These calculated values have been blurred a little, so none is exact.

The approximate HSE06 functional places the metastable transition level below conduction band (+4/+3) for the C_O-Y_Hf associate in monoclinic ordered Hf0.5Zr0.5O2 (Pc, #7, ordered alloy) (remark: the host may rearrange around C_O–Y_Hf(+3)) at about 3.57 eV.
Question: For the C_O-Sn_In associate in bixbyite diindium trioxide, what is the metastable transition level below conduction band (+2/+1) in approximate HSE06? Answer: 0.38 eV.
System: the P_Si-Y_Hf associate in hafnon (hafnium(IV) silicate); functional: approximate HSE06; metastable transition level below conduction band (0/-1): about 0.89 eV.
In the approximate HSE06 description of the Mg_Hf-Ta_Hf associate in ferroelectric orthorhombic hafnium(IV) oxide, the metastable transition level below conduction band (-3/-4) is about 0.5 eV.
We report the approximate HSE06 metastable transition level below conduction band (0/-1) for the Cl_S-V_Zn associate in cubic zinc monosulfide as 2.7 eV.
Property: metastable transition level below conduction band (+3/+2); system: the N_O-V_Sc associate in cubic scandium sesquioxide (Ia-3, #206); approximate HSE06 value: about 5.14 eV.
[approximate HSE06] The metastable transition level below conduction band (+2/+1) for the N_O-H_i associate in θ-aluminum(III) oxide (C2/m, #12) is about 5.48 eV.
For a vacancy of Zn next to a vacancy of Zn in ZnTe (F-43m) (remark: the host may rearrange around v_Zn–v_Zn(0); v_Zn–v_Zn can rearrange into a lower defect), the metastable transition level below conduction band (0/-1) expected from approximate HSE06 is about 1.6 eV.
Method: approximate HSE06; property: metastable transition level below conduction band (-1/-2); structure: the Zn_Al-Cu_i associate in alpha-aluminum(III) oxide (remark: the host may rearrange around Zn_Al–Cu_i(-2); Zn_Al–Cu_i can rearrange into a lower defect); value: about 0.48 eV.
